Provenance: each value below was estimated by a machine-learned model emulating the named method, and none was calculated or measured. Some random noise has been added.

Our estimated r²SCAN estimate of the relaxed work of separation for the Zn(0001)/Ta<sub>2</sub>C(01-12) interface after the addition of an amount of H equivalent to 1/4 ML (remark: not checked against measurements) is 2.0 J/m2.
For the Ag(111)-on-NiSi<sub>2</sub>(111) interface carrying 0.86 ML of Cl (remark: this method has passed no lab check, and failed one on pairs that react), we find the estimated r2SCAN+rVV10 interfacial work of separation (both surfaces relaxed, impurity retained by the one that binds it more strongly) to be about 1.53 J/m2.
The short answer is that the estimated r²SCAN relaxed work of separation for Pd(111) deposited over 4.2 atoms of Mg per square nanometre on Pt-terminated PtCoO<sub>2</sub>(0001) (remark: not checked against measurements) is 2.95 J/m2.
Estimated r²SCAN puts the separation energy per unit area (after relaxation, impurity kept on the side that minimizes the energy) for a film of CuAu(101) on SnO<sub>2</sub>(101) with 8.8e14 atoms/cm² of C at the interface (remark: not checked against measurements) at 0.3 J/m2.
Our estimated r²SCAN estimate of the interfacial work of separation for Ru(0001) on Zr-terminated CaZrO<sub>3</sub>(010) with 1/3 ML of Mn between them (remark: not checked against measurements) is 2.0 J/m2.
